Task: estimate the ML-r2SCAN+rVV10 result for Mg6Ge2ON (space group No. 225).
Answer: Debye characteristic temperature 513 K

Q: What does ML-r2SCAN give for MgHfN2 (space group No. 6)?
A: The Debye characteristic temperature is 533 K.

Task: estimate the ML-r2SCAN result for Y2Ir2In (space group No. 71).
Answer: Debye characteristic temperature 235 K

Task: estimate the ML-r2SCAN result for NiHg2 (space group No. 191).
Answer: Debye characteristic temperature 169 K

Q: What does ML-r2SCAN give for Y5Zn4Fe (space group P4/mmm)?
A: The Debye characteristic temperature is 283 K.

Task: estimate the ML-r2SCAN result for SrMg (space group R-3m).
Answer: Debye characteristic temperature 189 K

Q: What does ML-r2SCAN give for La2AgSn2Pt8 (space group No. 129)?
A: The Debye characteristic temperature is 219 K.

Task: estimate the ML-r2SCAN result for MgCu5In4 (space group P4/mmm).
Answer: Debye characteristic temperature 242 K

Q: What does ML-r2SCAN give for Ca4PtBi (space group No. 15)?
A: The Debye characteristic temperature is 178 K.

Task: estimate the ML-r2SCAN+U result for RbBa2PuO6 (space group No. 15).
Answer: Debye characteristic temperature 250 K

Q: What does ML-r2SCAN+U give for RhSnBr6 (space group No. 2)?
A: The Debye characteristic temperature is 146 K.

Q: What does ML-r2SCAN+rVV10 give for MnNbSe4 (space group P-3m1)?
A: The Debye characteristic temperature is 220 K.

Task: estimate the ML-r2SCAN result for BaSr2MgPt (space group No. 123).
Answer: Debye characteristic temperature 174 K

Task: estimate the ML-r2SCAN result for La2Mg4GaRu (space group No. 38).
Answer: Debye characteristic temperature 265 K

Task: estimate the ML-r2SCAN result for Ti3SiB4 (space group No. 194).
Answer: Debye characteristic temperature 961 K

Task: estimate the ML-r2SCAN result for Ca10In3Sn2Pt5 (space group No. 40).
Answer: Debye characteristic temperature 214 K

Q: What does ML-r2SCAN give for V2IrSi (space group No. 40)?
A: The Debye characteristic temperature is 506 K.

Q: What does ML-r2SCAN+U give for Yb2Fe3NiF12 (space group No. 136)?
A: The Debye characteristic temperature is 342 K.

Task: estimate the ML-r2SCAN+rVV10 result for Ba2Au2SnAs (space group No. 187).
Answer: Debye characteristic temperature 193 K

Q: What does ML-r2SCAN+U give for SrGdMnSnO6 (space group P1)?
A: The Debye characteristic temperature is 477 K.

Q: What does ML-r2SCAN give for spinel ZnSc2S4?
A: The Debye characteristic temperature is 413 K.

Q: What does ML-r2SCAN give for Ta4AlGe (space group No. 124)?
A: The Debye characteristic temperature is 376 K.

Q: What does ML-r2SCAN give for WMnIr2 (space group No. 123)?
A: The Debye characteristic temperature is 416 K.

Task: estimate the ML-r2SCAN result for Ti2HfO6 (space group No. 162).
Answer: Debye characteristic temperature 653 K

Task: estimate the ML-r2SCAN+rVV10 result for Ba5Ga4Te4Se7 (space group Imm2).
Answer: Debye characteristic temperature 185 K

Q: What does ML-r2SCAN+rVV10 give for AgBS2 (space group No. 12)?
A: The Debye characteristic temperature is 190 K.

Q: What does ML-r2SCAN give for Co8Sn (space group No. 139)?
A: The Debye characteristic temperature is 442 K.

Task: estimate the ML-r2SCAN result for Zr3Ru3SiAs2 (space group No. 189).
Answer: Debye characteristic temperature 442 K

Q: What does ML-r2SCAN give for Sr2BiHfO6 (space group No. 14)?
A: The Debye characteristic temperature is 413 K.

Q: What does ML-r2SCAN give for PbHf3O4F6 (space group No. 225)?
A: The Debye characteristic temperature is 426 K.

Q: What does ML-r2SCAN give for Sr2MnPt3Ga4 (space group I4mm)?
A: The Debye characteristic temperature is 211 K.